Estimates from a network trained on simulations for materials that may not exist (not simulated directly)

(Ta2O5)0.869(CaO)0.131 glass
functional: ML-r²SCAN with HSE06's shift
remark: a learned potential made the glass; this method failed a lab check
estimated Tauc gap: 4.67 eV

Mg4NiCu2 in R-3m, no. 166
functional: ML-r2SCAN meta-GGA
plasma frequency: 5.69 eV

Pt3Pb contact to AlAs(110)
functional: ML-r²SCAN with HSE06 band edges
remark: this method failed a lab check
n-type Schottky barrier height: 0.94 eV

(CaO)0.837(Nb2O5)0.163 glass
functional: ML-r2SCAN meta-GGA
remark: a learned potential made the glass
ε_s: 15.9

Al2ZnFeCo2 in P2_1/c, no. 14
functional: ML-r2SCAN meta-GGA
estimated E_g: 0.00 eV

(SnO2)0.63(Al2O3)0.288(In2O3)0.082 glass
functional: ML-r²SCAN with HSE06's shift
remark: a learned potential made the glass; this method failed a lab check
estimated Tauc gap: 2.95 eV

Ga4VO in Immm
functional: ML-r2SCAN meta-GGA
B_0: 90 GPa

amorphous Al32Se60Te8
functional: ML-r²SCAN with HSE06's shift
remark: a learned potential made the glass; this method failed a lab check
estimated Tauc gap: 1.88 eV

(ZnO)0.487(GeO2)0.363(WO3)0.114(Al2O3)0.036 glass
functional: ML-r²SCAN+rVV10
remark: a learned potential made the glass
volumetric mass density: 5.16 g/cm³

Pd(111) on K-terminated KMgF3(001)
functional: ML-r²SCAN+rVV10
remark: this method failed a lab check
ideal work of separation (W_sep): 0.42 J m-2

amorphous P85Ti15 oxide
functional: ML-r²SCAN with HSE06's shift
remark: a learned potential made the glass; this method failed a lab check
estimated Tauc gap: 4.28 eV

crystalline Ti3Zn deposited on amorphous ZrO2
functional: ML-r2SCAN meta-GGA
remark: a learned potential made the glass; this method failed a lab check
effective work function: 3.65 eV

SnS2(0001) (P-3m1)/Zn2SnO4(010) (Imma) [spinel (110)] junction, coincidence cell 2
functional: ML-r²SCAN+rVV10 with HSE06 band edges
band offset VBM(SnS2) − VBM(Zn2SnO4): -0.68 eV

PbHfO3/K0.5Na0.5Ta0.75Nb0.25O3 heterostructure on a (001) LSAT substrate
functional: an ML model of a dielectric-dependent hybrid+SOC
remark: this method failed a lab check
band offset VBM(PbHfO3) − VBM(K0.5Na0.5Ta0.75Nb0.25O3): 1.18 eV

ScMn3Al5Co5 in P4/mbm
functional: ML-r²SCAN, quasi-harmonic to first order
α_V/3 at room temperature (r2SCAN): 11.5 ppm/°C

Sn(100) on ZnTiO3(10−14)
functional: ML-r²SCAN+rVV10 with HSE06 band edges
n-type Schottky barrier height: 1.05 eV

Sr6Sc2Al32V4Co3 in P4/mmm, no. 123
functional: ML-r2SCAN meta-GGA
plasma frequency: 2.22 eV

AlAs0.3125Sb0.6875/InAs0.8125P0.1875 heterostructure on a (110) InP substrate
functional: ML-HSE06+SOC
remark: this method failed a lab check
band offset VBM(AlAs0.3125Sb0.6875) − VBM(InAs0.8125P0.1875): 0.13 eV

Cs7Ag3 in P-3m1, no. 164, (01-13) facet
functional: ML-r2SCAN meta-GGA
DFT-r2SCAN NH3 adsorption energy: -0.44 eV

monolayer ZrS3 on TaN(110)
functional: ML-r²SCAN+rVV10 with HSE06 band edges
remark: this method failed a lab check
n-type Schottky barrier height: -0.07 eV

Ir with La in solid solution (900 K)
functional: ML-r2SCAN meta-GGA
Gibbs energy of GB segregation: -2.18 eV

BN(110) (F-43m) covered by Cu2SnTe3(010) (Imm2)
functional: ML-r²SCAN+rVV10 with HSE06 band edges
remark: this method failed a lab check
n-type Schottky barrier height: 2.49 eV

monolayer PtSe2 on Sn(101)
functional: ML-r²SCAN+rVV10 with HSE06 band edges
remark: this method failed a lab check
n-type Schottky barrier height: 0.73 eV

Te0.56Ta0.44O2.058N0.108 glass
functional: ML-r2SCAN meta-GGA
remark: a learned potential made the glass
estimated bandgap with tail states: 2.64 eV